Estimates, from a fitted model

Columns: ML-estimated E_g [eV]; ML-estimated formation enthalpy [eV/atom]
AgSe2Y | 1.86 -1.39
CsPbI1.29Br1.71 | 2.19 -1.27
Eu4Ca0.4Sr1.6As5 | 0.51 -1.37
AgBaSe3Tl | 1.15 -0.92
Cu0.35Ag1.65ZnSnS4 | 1.74 -0.50
K2Pd0.98Pt0.02C2 | 2.50 -0.04
Rh0.1Ru0.9Se2 | 0.74 -0.55
CaSe4Y2 | 2.38 -2.17